Crystal  Space group  System  Functional  Remark  Result
Al-doped Ta at 700 K  -  -  ML-r2SCAN  -  ΔG_seg (bulk → GB) -0.6 eV
CdS(10-10)–TiRe interface  -  -  ML-r2SCAN  -  specific interfacial energy -0.1 J/m^2
BeSiN2 (beryllium silicon nitride)  I-42d  -  ML-HSE06  -  ε_inf 4.2
Fe2Ni  Cmcm  (110) surface  an ML model of the study of adsorption in HSE06+D4 (starting from r2SCAN's structures)  -  OH adsorption energy (HSE06+D4) -0.9 eV
Zr-Zn compound Zr3Zn11  Immm  (100)-oriented surface  ML-r2SCAN  -  surface formation energy 1.6 J/m^2
Pb3As2S8  R-3c  S on As's site  ML-HSE06  further charges may be stable  (+1/0) charge transition level above the VBM 1.0 eV
RbAg3Se2 (rubidium silver selenide)  C2/m  -  ML-r2SCAN+rVV10  -  direction-averaged phonon thermal conductivity of the isotopically pure crystal at 300 K from the Boltzmann transport equation with r2SCAN 0.4 W/m·K
Sm2MnN2 (samarium manganese nitride)  I4/mmm  N and Sm on each other's sites, charge: 0  ML-r2SCAN  -  swap energy ΔE_swap for two nearby atoms 9.8 eV
amorphous La18.3Si14.2Mg6.1Ti2O45.7N13.6  -  -  an ML model of a learned potential  -  ρ 4.8 g/cm³
amorphous Zr-Pb-La-O (cation ratio Zr:Pb:La = 57:24:19)  -  -  ML-r2SCAN+rVV10  a learned potential made the glass  Young's modulus of elasticity 83 GPa
amorphous germanium-arsenic-antimony-tellurium (57 at.% Ge, 9 at.% As, 11 at.% Sb and 23 at.% Te)  -  -  ML-r2SCAN+D3  a learned potential made the glass  formation energy 0.0 eV atom⁻¹
Ba-Sr-Ag compound Ba3SrAg  P21/m  -  ML-r2SCAN  -  plasma frequency 1.5 eV
As7Ca3KSi5  Cmc21  -  ML-HSE06  -  estimated bandgap energy 1.4 eV
Ag(111)–ZnAl2O4(001) interface  -  -  ML-r2SCAN+rVV10 with HSE06 band edges  -  n-type SBH 2.5 eV
CdZn2S3 (cadmium zinc sulfide)  Cc  -  ML-r2SCAN  without LO-TO splitting  highest optical phonon frequency at Γ 324 1/cm
Ge2O6Si (111)  C2/c  from the bulk band edges  ML-HSE06  -  E_vac − E_VBM 9.4 eV